Neural-network predictions (not simulated directly):

Cu₂CdGeSe₂Te₂ [C2]; ML-r²SCAN+rVV10 (remark: without LO-TO splitting); highest optical phonon frequency at Γ: 252 1/cm
PbCdF₆ [R3̄]; ML-r²SCAN0 (remark: without LO-TO splitting); highest optical phonon frequency at Γ: 565 1/cm
Cu₂Ti₃Ga₂O₁₂ [P1̄]; ML-DFT-HSE06 (remark: without LO-TO splitting); highest optical phonon frequency at Γ: 829 1/cm
Ga2AgPbCl6 [Pmn21]; ML-DFT-r2SCAN (remark: without LO-TO splitting); highest optical phonon frequency at Γ: 325 1/cm
Zr4NiGe [P4/mcc]; ML-DFT-r2SCAN (remark: without LO-TO splitting); highest optical phonon frequency at Γ: 252 1/cm
LiCaN [Pnma]; ML-DFT-r2SCAN (remark: without LO-TO splitting); highest optical phonon frequency at Γ: 580 1/cm
RbLi₂Ga₂(BSe₃)₃ [P2/c]; ML-DFT-r2SCAN (remark: without LO-TO splitting); highest optical phonon frequency at Γ: 705 1/cm
Ni₇(TiO₃)₆Cl₂ [R3̄]; ML-r²SCAN+U (remark: without LO-TO splitting); highest optical phonon frequency at Γ: 792 1/cm
Ca2(SeO3)F2 [R3]; ML-DFT-r2SCAN (remark: without LO-TO splitting); highest optical phonon frequency at Γ: 758 1/cm
CaZr₁₅O₃₁ [P1]; ML-DFT-r2SCAN (remark: without LO-TO splitting); highest optical phonon frequency at Γ: 771 1/cm
CaMnP₄O₁₂ [C2/c]; ML-r²SCAN+U (remark: without LO-TO splitting); highest optical phonon frequency at Γ: 1330 1/cm
CsLuFeS₃ [Cmcm]; ML-r²SCAN+rVV10 (remark: without LO-TO splitting); highest optical phonon frequency at Γ: 344 1/cm